Values estimated by a neural network for materials that may not exist.

When amorphous Si30Ga31Ge18Se21 is calculated with ML-r²SCAN+rVV10 (remark: a learned potential made the glass), the density is 4.46 g/cm³. We ran ML-r²SCAN+rVV10 on 2L-Nb₂O₅ (remark: this method failed a lab check) and found that its work of separation is 0.435 J/m². When the AgGa₂AlAs₂Se₂ (112) surface (space group P4̄2m) is calculated with ML-r²SCAN+rVV10, the ionization potential is 5.49 eV. When Ca₃(AsO₄)₂ (calcium arsenate) (space group P2₁/c) is calculated with ML-DFT-HSE06, the predicted band gap is 5.84 eV. When the In₀.₈₇₅Ga₀.₁₂₅As₀.₄₃₇₅Sb₀.₅₆₂₅/Al₀.₁₈₇₅Ga₀.₈₁₂₅Sb interface, pseudomorphic on Al₀.₄₃₇₅Ga₀.₅₆₂₅As₀.₂₅Sb₀.₇₅(001) is calculated with ML-HSE06 + SOC (remark: this method failed a lab check), the electron barrier from the first layer into the second is 0.79 eV. When As₄SeS₂ (space group Pnma) is calculated with ML-DFT-r2SCAN, the electronic permittivity by r2SCAN is 5.82. We ran ML-r²SCAN+rVV10 on the Pd₃Ca (011̄5) surface (space group R3̄m) and found that its surface energy is 1.56 J/m². When the In₀.₁₈₇₅Ga₀.₈₁₂₅As₀.₆₈₇₅Sb₀.₃₁₂₅/Zn₀.₁₈₇₅Cd₀.₈₁₂₅Se interface, pseudomorphic on InP(110) is calculated with ML-HSE06 + SOC (remark: this method failed a lab check), the hole barrier from the first layer into the second is 1.09 eV. We ran ML-DFT-r2SCAN on TaBeBO₅ (space group P4/nmm) and found that its shear modulus is 122 GPa. We ran ML-DFT-r2SCAN on the gadolinium–vanadium anti-site defect pair in GdBiV₅O₁₈As (space group C2) (charge: 0) and found that its energy to exchange two nearby atoms is 3.21 eV. We ran ML-DFT-r2SCAN on the (001) surface of YPtSn (space group Pnma) and found that its work function is 3.74 eV. When CuAl2 on GaN(10-10) is calculated with ML-r²SCAN with HSE06 band edges (remark: this method failed a lab check), the electron barrier is 0.79 eV. When the Bi–Ni exchange defect in Ir₂Bi₃Ni₃Nd₄ (space group P4/mnc) (charge: 0) is calculated with ML-r²SCAN+rVV10, the energy to exchange two nearby atoms is 2.24 eV. When NaF(110) (rock salt type) covered by CoAl(110) is calculated with ML-r²SCAN+rVV10 with HSE06 band edges, the electron barrier is 2.83 eV. When amorphous Ge69Nb31 oxide is calculated with ML-r²SCAN with HSE06's shift (remark: a learned potential made the glass; this method failed a lab check), the predicted Tauc gap is 4.77 eV. When Sn₇Ni₄As₆ (space group R3̄) is calculated with ML-DFT-r2SCAN, the plasma frequency is 2.96 eV.